According to an ML model of a learned potential, amorphous As93Al6Sr1 oxide has a density of 3.5 g/cm³. According to an ML model of a learned potential, amorphous Si89Ti11 oxynitride with 14% N has a density of 2.4 g/cm³. At the ML model of a learned potential level, amorphous silicon strontium oxynitride (Si0.81Sr0.19O0.943N0.578) shows a density of 3.0 g/cm³. According to an ML model of a learned potential, amorphous Si87Sr9Y4 oxynitride with 10% N has a density of 2.6 g/cm³. At the ML model of a learned potential level, a-Si0.48Al0.34La0.18Ox shows a density of 3.2 g/cm³. According to an ML model of a learned potential, amorphous Sb10Si11S72Te7 has a density of 2.7 g/cm³. At the ML model of a learned potential level, amorphous S24Sb15Se50Te11 shows a density of 4.4 g/cm³. According to an ML model of a learned potential, a-Te0.52As0.24Si0.12Se0.12 has a density of 4.8 g/cm³. At the ML model of a learned potential level, amorphous As48Se52 shows a density of 4.3 g/cm³. According to an ML model of a learned potential, a-Se0.29Te0.27Ge0.25Sb0.19 has a density of 5.2 g/cm³. According to an ML model of a learned potential, a-Se0.62Ta0.17Sb0.14Te0.07 has a density of 5.3 g/cm³. At the ML model of a learned potential level, a-Al0.53La0.37Si0.1Ox shows a density of 4.3 g/cm³. At the ML model of a learned potential level, a-Te0.56As0.2Ge0.19Si0.05 shows a density of 5.1 g/cm³. According to an ML model of a learned potential, amorphous silicon titanium oxynitride (Si0.65Ti0.35O1.825N0.117) has a density of 2.7 g/cm³. At the ML model of a learned potential level, a-As0.6Se0.16Te0.15Ge0.09 shows a density of 4.7 g/cm³. At the ML model of a learned potential level, a-La0.71Ta0.29Ox shows a density of 6.1 g/cm³. At the ML model of a learned potential level, a-Se0.4Ge0.24Te0.2Si0.16 shows a density of 4.2 g/cm³. According to an ML model of a learned potential, amorphous As26Ge17Ga5S48Te4 has a density of 3.4 g/cm³. According to an ML model of a learned potential, amorphous Ta59Si41 oxide has a density of 4.9 g/cm³. According to an ML model of a learned potential, a-Te0.45Se0.25Ge0.16As0.14 has a density of 4.9 g/cm³. According to an ML model of a learned potential, a-Si0.83Sc0.17Ox has a density of 2.4 g/cm³. According to an ML model of a learned potential, a-S0.57Sb0.25Ga0.18 has a density of 4.0 g/cm³. According to an ML model of a learned potential, a-Al0.47Si0.39Mg0.14Ox has a density of 2.6 g/cm³. At the ML model of a learned potential level, a-Te0.81Si0.12Sb0.07 shows a density of 5.3 g/cm³.